Neural-network predictions for known or invented materials (not calculations)

We ran ML-HSE06 with spin–orbit coupling on InAs/Hg0.1875Cd0.8125S on In0.81Al0.19As(001) (remark: this method failed a lab check) and found that its conduction-band offset (Hg0.1875Cd0.8125S minus InAs) is 0.2 eV. We ran ML-r2SCAN+rVV10 with HSE06 band edges on Br-site Se in Br7Nb3S in P3m1, no. 156 (remark: further charges may be stable) and found that its (+1/0) thermodynamic transition level above the valence band edge is 0.1 eV. When zinc aluminate (100) contacted by iron monoboride (110), lattice match 4 is calculated with ML-r2SCAN+rVV10 with HSE06 band edges (remark: this method failed a lab check), the φBn is 2.5 eV. When the O vacancy in Ho6O36P3SnV7 in Imma, no. 74 is calculated with ML-DD-RSH-CAM (remark: further charges may be stable; 4f levels left out), the (+1/0) thermodynamic transition level above the valence band edge is 4.8 eV. When the dilute limit of Si doping in fcc aluminum is calculated with ML-DFT-r2SCAN, the E_sol relative to the pure solute element is 0.7 eV. When CaFe13In5Ni4(112) in P-4m2, no. 115 is calculated with ML-DFT-r2SCAN, the DFT-r2SCAN adsorption energy of atomic hydrogen is -0.9 eV. We ran ML-DFT-r2SCAN on a neutral Sb vacancy in LaPd6Sb4 in P-6m2 (Sb-rich) and found that its E_f is 1.3 eV. We ran ML-DFT-r2SCAN on a Pt3W/hafnium oxide stack, with 4.5 interfacial O atoms per nm² (remark: a learned potential made the glass) and found that its unrelaxed Wad is 2.8 J/m2. When Ag4Mo4O32Ru6Sn3 in P-1, no. 2 is calculated with ML-DFT-r2SCAN, the estimated Eg is 0.3 eV. When FeGeSi in Cmce, no. 64 is calculated with ML-DFT-r2SCAN, the electronic part of the relative permittivity at the r²SCAN level is 27. We ran ML-r2SCAN+rVV10 on amorphous Hf71Ca19La10 oxide (remark: a learned potential made the glass) and found that its mass density ρm is 8.0 g/cm3. We ran ML-r2SCAN+rVV10 on Ca2Y12SnSe6 in F222 and found that its formation enthalpy is -1.2 eV per atom.